Estimated by a model fitted to DFT

Within ML-HSE06, a nearest-neighbor pair of a Si_i interstitial and an extra, interstitial Be atom in diamond cubic Si is found to have a binding energy of the 0 complex of 2.11 eV.
Manganese in place of one hafnium atom paired with sulfur on the oxygen site in monoclinic HfO2 was studied in ML-HSE06, where its binding energy with pair and constituents neutral equals 1.66 eV.